Properties predicted by machine learning for real and hypothetical materials (not first-principles results)

We ran ML-r2SCAN on the (11-23) surface of Ta3CuSi2Ge2W2 (space group R3m) and found that its vacuum work function is 4.48 eV. We ran ML-r²SCAN+rVV10 on the (111) surface of AuGe5Te4 (space group #8) and found that its vacuum work function is 4.55 eV. We ran ML-r2SCAN on the (110) surface of SrPtAuRh5 (space group P21/c) and found that its vacuum work function is 3.80 eV. When the (010) surface of NiAsTe (space group Pnma) is calculated with ML-r²SCAN+rVV10, the vacuum work function is 4.88 eV. We ran ML-r2SCAN on the (100) surface of Mn3FeGe3 (space group P-1) and found that its vacuum work function is 4.48 eV. We ran ML-r2SCAN on the (112) surface of Cu2Ti (space group #63) and found that its vacuum work function is 4.18 eV. When the (110) surface of Ti2TaSn (space group P42/n) is calculated with ML-r2SCAN, the vacuum work function is 4.19 eV. We ran ML-r2SCAN on the (201) surface of Y4Zn2S (space group C2/m) and found that its vacuum work function is 3.15 eV.